A fitted model's guesses for known or invented materials (not calculations)

With ML-r2SCAN+rVV10, we obtain for C16H15NOS [P1] a mean electron mass of 5.9 electron masses.